The ML-estimated characteristic Debye temperature of Pd$_{0.4}$V$_{1.6}$Al$_{20.2}$ (room temperature) is 495 K.

The ML-estimated refractive index n of KC2BrN2 (room temperature) is 1.48.